Estimates, from a fitted model

# ML-estimated polycrystalline bulk modulus [GPa]; ML-estimated Debye temperature [kelvin]; ML-estimated highest phonon frequency [meV]; ML-estimated thermal conductivity [W m⁻¹ K⁻¹]; ML-estimated indentation hardness [GPa]
Ca0.3Nb0.7C2 | 173 592 153 22.3 18.2
Li0.92S0.08 [Im-3m] | 15.6 351 48.4 42.1 0.228
Sr(HO)2 | 31.8 337 489 8.1 2.54
SnPt3S4 | 97 238 47.7 9.8 3.76
trigonal LaTeBr [P3m1] | 36.0 181 20.9 1.17 1.62
Ti2Ge4CN6 | 86 464 129 6.8 10.1
NH4As4S6Br | 16.5 203 218 1.28 1.00
Sn5Te4Se | 40.7 199 8.66 1.56 0.70
In8Cl3O10 | 101 328 82.2 4.93 4.16
Gd2BaAl2O7 | 155 506 92.0 2.70 10.3
Na6SrIrC3O12 | 54 357 181 1.48 3.16
Mn3(TeO3)3H2O | 46.3 287 174 1.37 3.37
Ga5N6 | 205 620 91.9 101 16.2
Ce2AgIn8 | 63 196 21.8 24.4 1.57
Sr3P4F26 | 29.7 295 112 1.34 1.71
Y2CoHg2S6 | 58 223 45.5 0.84 2.42
Zn0.6Ga0.4Cu2Ni | 149 385 33.5 85 4.27
Ba2ZrSiO6 | 153 521 109 4.40 11.2
Y2Sn5Pd3 | 96 244 25.4 13.3 3.70
Cu5Ru3 | 189 378 32.5 34.3 2.81
AlAsS | 72 385 51.9 5.9 3.16
Tb4Ba3O8 | 107 323 70.3 2.00 6.1
ZnSe0.5Te0.5 | 59 249 26.5 6.9 1.31
hafnium diarsenide | 129 347 30.8 4.65 5.7
Zn3In2S2 | 51 243 36.6 2.15 2.00
V5N6 | 265 765 76.2 14.7 15.5
Ca3(AsO4)2 | 89 449 110 2.96 4.50
Ba5SrO6 | 77 296 34.8 1.33 3.93
BaSe2O7 | 33.1 250 118 1.56 2.12
Ca5Co4N12 | 84 395 146 3.89 5.5
As4H4ClO6N | 25.0 270 253 1.42 1.63
Cr3GeIr | 185 383 37.7 6.2 7.3